Surrogate-model predictions

P on O's site next to Sr on Hf's site in monoclinic HfO2 (P21/c) was studied in surrogate DFT-HSE06 (remark: shallow levels aren't counted), where its (1+/1−) defect level above the top of the valence band equals 2.89 eV.
Within ML-DFT-HSE06, B on Si's site next to Be on C's site in 4H-SiC (P63mc) (remark: shallow levels aren't counted) is found to have an acceptor ionization energy (0/1−) of 1.03 eV.
Within ML-estimated DFT-HSE06, a complex of a Cu interstitial defect and Ti substituting for Zr in monoclinic ZrO₂ (P2₁/c) (remark: shallow levels aren't counted) is found to have an acceptor ionization energy (0/1−) of 4.76 eV.
Within ML-DFT-HSE06, a complex of Si substituting for Al and Na substituting for Al in α-Al₂O₃ (R-3c) is found to have a pair binding energy (positive = bound) for (Na_Al-Si_Al)³⁻ from Na_Al²⁻ + Si_Al¹⁻ of -0.21 eV.